Values estimated by a neural network for real and hypothetical materials

- PaZn2Na3S6 [C2/m]: ML-r2SCAN meta-GGA effective mass (holes) 1.62 m0